Estimated by a model fitted to DFT

Ag on C's site next to Mg on C's site in C (space group Fd-3m) was studied in ML-estimated HSE06 (remark: shallow levels aren't counted), where its (0/−) charge transition level below the CBM equals 3.3 eV.
The complex formed by an In atom occupying a Hf lattice site and a C atom occupying a Hf lattice site in monoclinic hafnium(IV) oxide (space group P21/c) was studied in surrogate HSE06, where its pair binding energy for Fermi level at the host's own trapped hole's level (energy cost of separating the pair) equals 0.59 eV.
Within ML-estimated HSE06, O on N's site next to Re on Si's site in β-Si3N4 (space group P63/m) (remark: shallow levels aren't counted) is found to have a (+/0) charge transition level above the VBM of 3 eV.
The complex formed by a Mo atom occupying an Al lattice site and a Ca atom occupying an Al lattice site in θ-aluminum(III) oxide (space group C2/m) was studied in ML-HSE06, where its pair binding energy for Ca(Al)′ + Mo(Al)× -> (Ca(Al)-Mo(Al))′ (energy cost of separating the pair) equals 0.13 eV.